Estimates for ideal, clean interfaces

{"compound": "TaIr₃(100) (Pm3̄m)/TaNi₃(010) (Pmmn) junction", "method": "ML-r²SCAN+rVV10", "work of separation [J m-2]": 5.4}
{"compound": "P6/mmm FeSn(20-21) on P6/mmm TaB2(10-11)", "method": "ML-r²SCAN+rVV10", "work of separation [J m-2]": 2.4}
{"compound": "R-3m PtCoO2(0001) on Pm-3n Nb3Sn(100)", "method": "ML-r²SCAN+rVV10", "work of separation [J m-2]": 5.7}
{"compound": "La(111) on ZrSiO4(101) (zircon structure)", "method": "ML-r²SCAN+rVV10", "remark": "this method failed a lab check: a work of adhesion's change between two substrates", "work of separation [J m-2]": 1.9}
{"compound": "NbN(100) (Fm3̄m)/MgSe(100) (Fm3̄m) junction", "method": "ML-r²SCAN+rVV10", "remark": "this method failed a lab check: work of separation", "work of separation [J m-2]": 0.7}
{"compound": "WSi₂(110) (I4/mmm)/Al₄C₃(0001) (R3̄m) junction", "method": "ML-r²SCAN+rVV10", "remark": "this method failed a lab check: work of separation", "work of separation [J m-2]": 1.5}
{"compound": "RbO(011) (Immm)/HfO₂(210) (Pca2₁) junction", "method": "ML-r²SCAN+rVV10", "work of separation [J m-2]": 1.4}
{"compound": "SmRh(100) (Pm3̄m)/TbN(100) (Fm3̄m) junction", "method": "ML-r²SCAN+rVV10", "remark": "this method failed a lab check: work of separation", "work of separation [J m-2]": 2.9}
{"compound": "P-3m1 MgAl2C2(0001) on I4/mmm Bi2O2Se(101)", "method": "ML-r²SCAN+rVV10", "work of separation [J m-2]": 1}
{"compound": "Cu(111) (Fm3̄m)/PdSb₂(100) (Pa3̄) junction", "method": "ML-r²SCAN+rVV10", "work of separation [J m-2]": 1.9}
{"compound": "ErMg(100) (Pm3̄m)/TiC(100) (Fm3̄m) junction", "method": "ML-r²SCAN+rVV10", "work of separation [J m-2]": 2.6}
{"compound": "Pnma SrRuO3(100) on Fm-3m BaF2(110)", "method": "ML-r²SCAN+rVV10", "remark": "this method failed a lab check: work of separation", "work of separation [J m-2]": 0.7}
{"compound": "HfO₂(100) (P4₂/nmc)/Rb₂PbCl₆(110) (Fm3̄m) junction", "method": "ML-r²SCAN+rVV10", "work of separation [J m-2]": 0.4}
{"compound": "ZrPtGe(100) (Pnma)/ZrW₂(110) (Fd3̄m) junction", "method": "ML-r²SCAN+rVV10", "work of separation [J m-2]": 4.2}
{"compound": "interface between Cu₃Au(111) and MgSiN₂(100)", "method": "ML-r²SCAN+rVV10", "remark": "this method failed its lab check", "work of separation [J m-2]": 1.7}
{"compound": "Ni₃Sn₄(001) (C2/m)/HfH₂(101) (I4/mmm) junction", "method": "ML-r²SCAN+rVV10", "work of separation [J m-2]": 2.2}